β-AlIn0.25Ga0.75O3/β-In0.25Ga1.75O3 on β-Al1.25In0.5Ga0.25O3(010)
functional: an ML model of a dielectric-dependent hybrid+SOC
remark: this method failed a lab check
valence-band edge of β-AlIn0.25Ga0.75O3 above that of β-In0.25Ga1.75O3: -0.05 eV

potassium niobate/silver antimonate interface on a (001) PbSnO3 substrate
functional: an ML model of a dielectric-dependent hybrid+SOC
remark: this method failed a lab check
valence-band edge of KNbO3 above that of AgSbO3: -0.42 eV

β-Al0.75Ga1.25O3/β-Al1.5In0.25Ga0.25O3 on β-Al1.25Ga0.75O3(010)
functional: an ML model of a dielectric-dependent hybrid+SOC
remark: this method failed a lab check
valence-band edge of β-Al0.75Ga1.25O3 above that of β-Al1.5In0.25Ga0.25O3: 0.21 eV

KTa0.25Nb0.75O3/lead hafnate interface on a (001) BiScO3 substrate
functional: an ML model of a dielectric-dependent hybrid+SOC
remark: this method failed a lab check
valence-band edge of KTa0.25Nb0.75O3 above that of PbHfO3: -0.69 eV

Ca0.5Pb0.5HfO3/PbTiO3 on GdScO3(001)
functional: an ML model of a dielectric-dependent hybrid+SOC
remark: this method failed a lab check
valence-band edge of Ca0.5Pb0.5HfO3 above that of PbTiO3: -0.01 eV

Sr0.5Pb0.5Zr0.5Sn0.5O3/Sr0.5Pb0.5SnO3 on PbSnO3(001)
functional: an ML model of a dielectric-dependent hybrid+SOC
remark: this method failed a lab check
valence-band edge of Sr0.5Pb0.5Zr0.5Sn0.5O3 above that of Sr0.5Pb0.5SnO3: 0.20 eV

β-(Al0.375Ga0.625)2O3/β-Al1.5In0.25Ga0.25O3 interface on a (010) β-Al1.25In0.5Ga0.25O3 substrate
functional: an ML model of a dielectric-dependent hybrid+SOC
remark: this method failed a lab check
valence-band edge of β-Al0.75Ga1.25O3 above that of β-Al1.5In0.25Ga0.25O3: 0.24 eV

K0.5Na0.5TaO3/Sr0.5Ca0.5HfO3 interface on a (001) SrTiO3 substrate
functional: an ML model of a dielectric-dependent hybrid+SOC
remark: this method failed a lab check
valence-band edge of K0.5Na0.5TaO3 above that of Sr0.5Ca0.5HfO3: 0.09 eV

CaZr0.5Sn0.5O3/potassium niobate interface on a (001) SrTiO3 substrate
functional: an ML model of a dielectric-dependent hybrid+SOC
remark: this method failed a lab check
valence-band edge of CaZr0.5Sn0.5O3 above that of KNbO3: -0.56 eV

Y0.5Bi0.5LuO3/strontium zirconate interface on a (001) SrTiO3 substrate
functional: an ML model of a dielectric-dependent hybrid+SOC
remark: this method failed a lab check
valence-band edge of Y0.5Bi0.5LuO3 above that of SrZrO3: 1.64 eV

β-(In0.25Ga0.75)2O3/β-(Al0.125Ga0.875)2O3 interface on a (−201) β-Ga2O3 substrate
functional: an ML model of a dielectric-dependent hybrid+SOC
remark: this method failed a lab check
valence-band edge of β-In0.5Ga1.5O3 above that of β-Al0.25Ga1.75O3: 0.33 eV

KTa0.25Nb0.75O3/La0.5Bi0.5ScO3 interface on a (001) KTaO3 substrate
functional: an ML model of a dielectric-dependent hybrid+SOC
remark: this method failed a lab check
valence-band edge of KTa0.25Nb0.75O3 above that of La0.5Bi0.5ScO3: -0.81 eV

β-Al1.5Ga0.5O3/β-Al1.25In0.25Ga0.5O3 on β-Ga2O3(001)
functional: an ML model of a dielectric-dependent hybrid+SOC
remark: this method failed a lab check
valence-band edge of β-Al1.5Ga0.5O3 above that of β-Al1.25In0.25Ga0.5O3: -0.07 eV

Ca0.5Pb0.5SnO3/lanthanum scandate interface on a (001) BaSn0.5Ti0.5O3 substrate
functional: an ML model of a dielectric-dependent hybrid+SOC
remark: this method failed a lab check
valence-band edge of Ca0.5Pb0.5SnO3 above that of LaScO3: 0.63 eV

β-(Al0.375Ga0.625)2O3/β-Al0.75In0.25GaO3 interface on a (001) β-AlGaO3 substrate
functional: an ML model of a dielectric-dependent hybrid+SOC
remark: this method failed a lab check
valence-band edge of β-Al0.75Ga1.25O3 above that of β-Al0.75In0.25GaO3: -0.09 eV

SrHf0.5Ti0.5O3/strontium titanate interface on a (001) BiScO3 substrate
functional: an ML model of a dielectric-dependent hybrid+SOC
remark: this method failed a lab check
valence-band edge of SrHf0.5Ti0.5O3 above that of SrTiO3: -0.53 eV

β-InScO3/β-Ga2O3 interface on a (001) β-AlGaO3 substrate
functional: an ML model of a dielectric-dependent hybrid+SOC
remark: this method failed a lab check
valence-band edge of β-InScO3 above that of β-Ga2O3: 0.46 eV

β-Al1.5In0.25Ga0.25O3/β-AlIn0.5Ga0.5O3 interface on a (010) β-Ga2O3 substrate
functional: an ML model of a dielectric-dependent hybrid+SOC
remark: this method failed a lab check
valence-band edge of β-Al1.5In0.25Ga0.25O3 above that of β-AlIn0.5Ga0.5O3: -0.13 eV

β-In0.5Ga1.5O3/β-AlIn0.25Ga0.75O3 on β-Al0.75Ga1.25O3(010)
functional: an ML model of a dielectric-dependent hybrid+SOC
remark: this method failed a lab check
valence-band edge of β-In0.5Ga1.5O3 above that of β-AlIn0.25Ga0.75O3: 0.16 eV

Sr0.5Pb0.5TiO3/LaIn0.5Lu0.5O3 interface on a (001) BaSnO3 substrate
functional: an ML model of a dielectric-dependent hybrid+SOC
remark: this method failed a lab check
valence-band edge of Sr0.5Pb0.5TiO3 above that of LaIn0.5Lu0.5O3: 0.64 eV

β-Al0.25In0.5Ga1.25O3/β-Al0.75In0.25GaO3 on β-Ga2O3(001)
functional: an ML model of a dielectric-dependent hybrid+SOC
remark: this method failed a lab check
valence-band edge of β-Al0.25In0.5Ga1.25O3 above that of β-Al0.75In0.25GaO3: 0.22 eV

β-Al0.75In0.5Ga0.75O3/β-Ga2O3 interface on a (010) β-AlGaO3 substrate
functional: an ML model of a dielectric-dependent hybrid+SOC
remark: this method failed a lab check
valence-band edge of β-Al0.75In0.5Ga0.75O3 above that of β-Ga2O3: 0.13 eV

LaIn0.5Y0.5O3/lanthanum scandate interface on a (001) Ba0.5Pb0.5ZrO3 substrate
functional: an ML model of a dielectric-dependent hybrid+SOC
remark: this method failed a lab check
valence-band edge of LaIn0.5Y0.5O3 above that of LaScO3: -0.04 eV

sodium tantalate/barium titanate interface on a (001) BaSn0.25Ti0.75O3 substrate
functional: an ML model of a dielectric-dependent hybrid+SOC
remark: this method failed a lab check
valence-band edge of NaTaO3 above that of BaTiO3: -0.34 eV